Estimates for ideal, clean interfaces

Calculations on P6/mmm TiB2(10-11) on Pnnm PtGe2(110) with ML-r²SCAN+rVV10 yield a separation work of 2.58 J/m^2.